ZnBeTe2 (Pca21) was studied in ML-r2SCAN+rVV10, where its bulk modulus B0 equals 56 GPa. Hg2Ru2O7 (Pa-3) was studied in ML-HSE06, on the structure from r2SCAN, where its electronic contribution to the relative permittivity at the HSE06 level equals 11.6. Within ML-r2SCAN, the (211) surface of SrMg4Ag2 (P42/mnm) is found to have an electron work function of 3.42 eV. Within ML-r2SCAN, Li2Ca2NdYF12 (Pc) is found to have a shear elastic modulus of 38.1 GPa. MgP2O6 (P-31m) was studied in ML-r2SCAN, where its high-frequency dielectric constant ε∞ equals 3.02. NaVF6 (102) (P42/mcm) (from the bulk band edges) was studied in ML-r2SCAN, where its ionization potential (IP) equals 10.18 eV. C12N2Br2F8 (100) (P21/c) was studied in ML-r2SCAN+D4, where its ionization potential (IP) equals 6.40 eV. Ge3O8 (Cmmm) was studied in ML-r2SCAN, where its heat of formation equals -1.19 eV per atom. Within ML-r2SCAN, LaNbGe3 (I4mm) is found to have a ħω_p of 3.45 eV. Ag2SiP2 (I-42d) was studied in ML-HSE06 with spin-orbit coupling, where its predicted VBM–CBM gap equals 0.71 eV. Si0.65Sc0.17Y0.1Ti0.08O0.992N0.582 glass was studied in an ML model of a learned potential, where its density equals 3.20 g/cm3. Within ML-r2SCAN, glassy Fe77B10Ta13 (remark: a learned potential made the glass) is found to have a ΔEf of 0.09 eV per atom.